These calculated values have been blurred a little, so none is exact

[approximate r2SCAN] 4H-SiC, diffusion of interstitial Ag, q = +1: (0 0 1) in-plane migration barrier = 0.61 eV